Output of a DFT surrogate for possibly hypothetical materials (not first-principles results).

When SbMoO3Br [Pnma] is calculated with ML-r²SCAN, the electronic permittivity by r2SCAN is 5.4.
We ran ML-r²SCAN on Ga2CuSi12Ni19 [Pnma] and found that its plasma frequency is 3.0 eV.
When NbP(001)/LaBO3(100) is calculated with ML-r2SCAN+rVV10 (remark: this method failed a lab check), the work of separation is 1.7 J/m².
When an amorphous SiO2/HfO2 stack with an oxide layer whose cations are 75% tellurium and 25% yttrium is calculated with ML-r²SCAN (remark: a learned potential made the glass; this method failed a lab check; the HfO2 is largely crystalline), the threshold shift is -0.69 V.
When As26Ga4Te70 glass is calculated with ML-r2SCAN+D3 (remark: a learned potential made the glass), the estimated gap without tail states is 0.9 eV.
We ran ML-r2SCAN+U+rVV10 on Li2ZnI4 [I-42m] and found that its mean electron mass is 0.6 electron masses.
We ran ML-r²SCAN on GeSb4PbS8 [I41md] and found that its energy of formation is -0.3 eV per atom.
We ran ML-r2SCAN+rVV10 on PtSe2(0001)/SnO2(101) (remark: this method failed a lab check) and found that its work of separation is 0.5 J/m².